Rough figures, taken from calculations and perturbed at random.

In the approximate r2SCAN description of tin sitting on aluminum or gallium sites where the Al0.5Ga0.5As layer meets the underlying GaAs(001) (1.56×10¹⁴ per cm²), the site energy when replacing aluminum in the interior of Al0.5Ga0.5As, with the main interface site taken as zero is 0.1 eV.
Going by approximate r2SCAN, the E_b (solute–vacancy, positive = attractive) for diffusion of rhodium-site manganese via rhodium vacancies in fcc Rh (Fm-3m, No. 225) should be 0.0 eV.
Approximate PBE0 | N on O's site next to a vacancy of Sc in cubic Sc2O3 (Ia-3) | pair binding energy (N_O•• + V_Sc× → (N_O–V_Sc)••, energy cost of separating the pair) | about 5.35 eV
Entry for beryllium hopping between interstitial positions in rhombohedral LaAlO3 (R-3c, No. 167, doubly positive): approximate HSE06 three-dimensional migration energy = about 0.9 eV.
Within approximate r2SCAN, the three-dimensional migration energy for germanium hopping between interstitial positions in rock-salt MgO (Fm-3m, No. 225, doubly positive) comes to 1.8 eV.
We consider a vacancy of O next to interstitial H in rhombohedral LaAlO3 (R-3c) (remark: the atom fills the vacancy), for which the approximate HSE06 pair binding energy (neutral pair from neutral constituents, energy cost of separating the pair) is 3.64 eV.
Here the work of interfacial separation per unit area for V(110) on a MoN-terminated MoN(11−20) substrate (remark: this method failed its lab check) is given by approximate r2SCAN+rVV10 as about 5.4 J/m^2.
